Surrogate-model predictions

Formula & Method & Remark & Work of separation [J/m²] \\
\hline
Mo3Ge (111)/NdMg2 (111) stack & estimated r2SCAN+rVV10 & - & 3.11 \\
Co (0001) coating on β-gallia-type Ga2O3 (010) & estimated r2SCAN+rVV10 & this method failed a lab check: a work of adhesion's change between two substrates & 2.11 \\
P63/m Nb3S4(10-10) on P213 PtAl(110) & estimated r2SCAN+rVV10 & - & 1.91 \\
RbCaF3 (110)/AlSb (110) stack & estimated r2SCAN+rVV10 & - & 1.15 \\
Ti2InN (0001)/Bi2Te2Se (0001) stack & estimated r2SCAN+rVV10 & this method failed a lab check: work of separation & 2.21 \\
AuSn4 (010)/CuGaO2 (01-12) stack & estimated r2SCAN+rVV10 & this method failed a lab check: work of separation & 0.53 \\
NdPt2 (110)/RbBr (110) stack & estimated r2SCAN+rVV10 & this method failed a lab check: work of separation & 0.61 \\
TiAl3 (101)/monoclinic MoO2 (100) stack & estimated r2SCAN+rVV10 & - & 2.68 \\
Fm-3m Co2MnSi(110) on P-4m2 HgCdTe2(001) [zincblende (100)] & estimated r2SCAN+rVV10 & this method failed a lab check: work of separation & 1.15 \\
Fm-3m NbN(100) on I41/a ZrGeO4(001) & estimated r2SCAN+rVV10 & this method failed a lab check: work of separation & 1.36 \\
Ca (100)/CaI2 (0001) stack & estimated r2SCAN+rVV10 & this method failed a lab check: work of separation & 0.18 \\
SeO2 (100)/Ba4Sb2O (001) stack & estimated r2SCAN+rVV10 & - & 0.77 \\